Output of a DFT surrogate for known or invented materials (not simulated directly)

At the ML-r2SCAN with hybrid band edges level, amorphous Si0.6Ca0.4O1.6 on monolayer WS2 (remark: a learned potential made the glass; this method failed a lab check) shows an electron barrier height of 2.8 eV.
According to ML-DFT (r2SCAN), Ca1 Ni2 Si3 in C2/m has a formation energy from the elements of -0.5 eV per atom.
According to ML-hybrid DFT (HSE06), La3 O6 Sc1 in Cmc21 has a high-frequency dielectric constant of 3.8.
According to ML-r2SCAN+U, a neutral germanium monovacancy in Ge5 O20 W3 in P1 (Ge-rich) has a defect formation enthalpy ΔHf of 7.4 eV.
According to ML-r2SCAN with HSE06 band edges, a ScAu contact to GaN(0001) (remark: this method failed a lab check) has an Ec − EF at the interface of 1.0 eV.
At the ML-DFT (r2SCAN) level, the (001) Au1 Sc2 Zn1 surface in P4/mmm shows a surface energy γ of 1.5 J m-2.
At the ML-r2SCAN with HSE06 band edges level, an oxygen monovacancy in Hf1 O4 Sn1 in I41/amd (remark: further charges may be stable) shows a charge-state transition level (0/1+) referenced to the VBM of 2.5 eV.
At the ML-DFT (r2SCAN) level, In1 La1 O6 Te1 in P63/mmc shows a hole effective mass of 4 m_0.